At the ML-r²SCAN level, Y2Ti2In4Pd3Pt3 (P63mc) shows a bulk modulus of 128 GPa. At the ML-r²SCAN level, Na$_2$Sr$_2$GaBO$_8$ (No. 44) shows a bulk modulus of 77 GPa. According to ML-r²SCAN, Ag$_2$VRu$_3$ (No. 194) has a bulk modulus of 185 GPa. According to ML-r²SCAN, Mn$_3$AlSnGe (No. 45) has a bulk modulus of 74 GPa. At the ML-r²SCAN+rVV10 level, Ra$_2$Lu$_2$Se$_2$S$_3$ (No. 42) shows a bulk modulus of 55 GPa. At the ML-r²SCAN+rVV10 level, K$_4$Rb$_3$Ca$_3$I$_8$Cl$_5$ (No. 167) shows a bulk modulus of 16 GPa. According to ML-r²SCAN, CaIr$_2$Si$_2$ (No. 70) has a bulk modulus of 143 GPa. At the ML-r²SCAN level, VInGa$_4$Ru$_4$ (No. 29) shows a bulk modulus of 183 GPa. According to ML-r²SCAN, Ti$_2$Cr$_4$CoAl (No. 166) has a bulk modulus of 117 GPa. At the ML-r²SCAN+rVV10 level, Fe$_4$Ni$_2$Ge$_3$Pd$_{12}$Rh$_3$ (No. 55) shows a bulk modulus of 200 GPa. At the ML-r²SCAN+U level, BGeO$_3$ (No. 221) shows a bulk modulus of 152 GPa. At the ML-r²SCAN level, V$_3$MnAl$_2$C$_2$ (No. 156) shows a bulk modulus of 168 GPa.